Estimated by a model fitted to DFT

Al2O3, C(O) diffusing via V(O) with charge +2, θ-phase by estimated r2SCAN → migration barrier 2.62 eV
β-Ga2O3, Ba_Ga substitutional defect with a single F atom replacing O as its nearest neighbour by estimated HSE06 → complex binding energy, Ba_Ga(0) + F_O(+1) → Ba_Ga–F_O(+1) 0.74 eV
wurtzite GaN (P63mc), Re on Ga's site next to W on Ga's site by ML-estimated HSE06 → binding energy (positive if they attract) (between neutral defects) 1 eV
cubic BN, Sr_B with a neighbouring V_B in the -4 charge state by ML-predicted HSE06 → diffusion barrier 3.71 eV
bixbyite In2O3, Fe atom at an interstitial site beside Mo on the In site by ML-estimated HSE06 (remark: shallow levels aren't counted) → +3/+2 charge-state transition energy above the VBM 1.85 eV
2H-WS2 (P63/mmc), Re on the W sublattice in the first coordination shell of a single Hf atom replacing W by ML-HSE06 → binding energy (Fermi level at the conduction band's bottom) 0.54 eV
4H-SiC (P63mc), C monovacancy paired with a single Au atom replacing C at nearest-neighbour distance by surrogate HSE06 (remark: shallow levels aren't counted) → -1/-2 ionization level above the VBM 2.8 eV
GeO2 (P42/mnm), interstitially diffusing W with charge +4, rutile by estimated r2SCAN → migration enthalpy 2.34 eV
wurtzite ZnO (P63mc), Li_Zn substitution paired with a Zn_O substitution by ML-estimated HSE06 (remark: shallow levels aren't counted) → +3/+1 level relative to the VBM 1.65 eV
monoclinic HfO2, nearest-neighbour pair of interstitial Li and the N interstitial by ML-HSE06 (remark: shallow levels aren't counted) → transition level above valence band (+4/+3) 0.96 eV
HfZrO4 (Pc), complex of B substituting for Zr and N on the O site, an ordered alloy by ML-predicted HSE06 → binding energy of the complex formed via B_Zr(0) + N_O(+4) → B_Zr–N_O(+4) 4.08 eV
wurtzite AlN, Ca on Al's site next to interstitial Fe by estimated HSE06 (remark: shallow levels aren't counted) → (+2/+1) level measured from the valence band maximum 0.81 eV
zircon-type O4SiZr (No. 141), migration of the vanadium interstitial, charge state +2 by ML-estimated HSE → migration barrier 0.9 eV
anatase TiO2 (I41/amd), first-neighbour pair formed by one Ni atom in an interstitial position and a single Ti vacancy by ML-estimated HSE06 → complex binding energy with E_F at the host's own trapped hole's level 1.07 eV
InGaZnO4 (P2/m), 1NN complex of As at a site normally held by O with one Sb atom in place of a host Ga atom, an ordered alloy by ML-estimated HSE06 → binding energy for all-neutral constituents 2.02 eV
rutile SnO2, Si on the O sublattice adjacent to the P_Sn substitutional defect by estimated HSE06 → binding energy for P_Sn(+1) + Si_O(+2) → P_Sn–Si_O(+3) 1.27 eV
AlAs, Li_Al with a neighbouring V_Al carrying total charge -5, zinc-blende by ML-predicted HSE06 → rate-limiting migration barrier 1.71 eV
silicon, hydrogen interstitial beside substitutional chlorine on the silicon sublattice by surrogate HSE06 → fixed-charge binding energy (q = +2) 1.98 eV
GaP, Mo interstitial carrying total charge +4, zinc-blende by estimated HSE06 → hopping barrier for long-range diffusion 2.09 eV
zinc-blende ZnSe (F-43m), Cu atom occupying a Zn site next to a Zn vacancy by estimated HSE06 → complex binding energy for total charge -3 -0.69 eV
orthorhombic Si2N2O, In_Si-S_O pair by ML-estimated HSE06 → binding energy of the pair in charge state -1 0.33 eV
zinc-blende GaAs, As on the Ga site next to an extra, interstitial K atom by ML-predicted HSE06 → binding energy for all-neutral constituents 0.37 eV
zinc-blende GaSb, Zr in place of one Ga atom paired with the Sb vacancy by ML-predicted HSE06 (remark: shallow levels aren't counted) → +2/0 thermodynamic level (from VBM) 0.11 eV
rhombohedral LaAlO3 (R-3c), substitutional Ba on the Al sublattice paired with Ca replacing an Al atom by ML-predicted HSE06 (remark: shallow levels aren't counted) → 0/-1 ionization level above the VBM 1.25 eV
germanium, first-neighbour pair formed by Sn at a site normally held by Ge and a single H atom replacing Ge by ML-HSE06 → binding energy (positive if they attract) (between neutral defects) 0.34 eV
monoclinic ZrO2 (P21/c), single Sr atom replacing Zr and the Cu_i defect side by side by surrogate HSE06 → reaction energy gain for Sr_Zr(-1) + Cu_i(+2) → Sr_Zr–Cu_i(+1) 0.97 eV
CdTe (F-43m), Sb migration by the interstitial mechanism, zinc-blende, charge +1 by ML-estimated HSE06 → rate-limiting migration barrier 0.64 eV
diamond, N_C-Cl_i pair by ML-HSE06 → stabilization energy of the pair in N_C(+1) + Cl_i(+1) → N_C–Cl_i(+2) -0.22 eV
hexagonal La2O3 (P-3m1), nearest-neighbour configuration of a single P atom replacing O and the O vacancy by ML-predicted HSE06 → reaction energy gain for P_O(-1) + v_O(0) → P_O–v_O(-1) 0.27 eV
tetragonal SrTiO3, Zn occupying one Sr site immediately neighbouring O at an interstitial site by estimated HSE06 → energy released by the reaction Zn_Sr(0) + O_i(+1) → Zn_Sr–O_i(+1) 0.55 eV
SnO, interstitial Ta atom in charge state +5, tetragonal by ML-HSE06 → energy barrier for diffusion (excluding formation) 1.48 eV
zinc-blende ZnS, interstitial Li directly beside the Be-on-Zn substitution by ML-HSE06 → binding energy of the complex formed via Be_Zn(0) + Li_i(+1) → Be_Zn–Li_i(+1) 0.2 eV